ML-r2SCAN meta-GGA gives ZnPtTeO₆ [P312, #149] (evaluated at temperature T = 300 K) an isochoric heat capacity per unit volume of 2.68 MJ/(m³ K).